Machine-learning estimates, not calculations

compound	functional	remark	result
Ir$_{2}$Si(001) grown on ZrN(100)	ML-r2SCAN+rVV10	-	ideal work of separation (W$_{sep}$) 3.14 J m-2
Pnma PtSi(101) on P63/mmc Ti2GaN(0001)	ML-r2SCAN+rVV10	-	ideal work of separation (W$_{sep}$) 4.6 J m-2
TaP(001) grown on ZnSnAs$_{2}$(110)	ML-r2SCAN+rVV10	this method failed a lab check: work of separation	ideal work of separation (W$_{sep}$) 3.13 J m-2
Sc$_{3}$InN(100) grown on BaSe(100)	ML-r2SCAN+rVV10	this method failed a lab check: work of separation	ideal work of separation (W$_{sep}$) 1.17 J m-2
P63/mmc Co(0001) on Fm-3m ZrB12(111)	ML-r2SCAN+rVV10	-	ideal work of separation (W$_{sep}$) 5.54 J m-2
Cu$_{3}$Sn(001) grown on LaSe(100)	ML-r2SCAN+rVV10	-	ideal work of separation (W$_{sep}$) 1.49 J m-2
Bi$_{2}$Te$_{2}$Se(0001) grown on ZnV$_{2}$O$_{6}$(201)	ML-r2SCAN+rVV10	-	ideal work of separation (W$_{sep}$) 0.29 J m-2
Ce(001)/N-terminated antiperovskite-type Ti$_{3}$AlN(001)	ML-r2SCAN+rVV10	this method has passed no lab check, and failed one on pairs that react	separation work 2.32 J m-2